Machine-learning estimates, not calculations

ML-HSE06 run on 4H-SiC, B_Si-N_i associate finished: complex binding energy ((B_Si–N_i)^{+2} from B_Si^{0} + N_i^{+2}, positive means attraction) = 2.97 eV
ML-HSE06 run on monoclinic ZrO2, As_O-In_Zr associate finished: complex binding energy ((As_O–In_Zr)^{+4} from As_O^{+5} + In_Zr^{-1}, positive means attraction) = 1.75 eV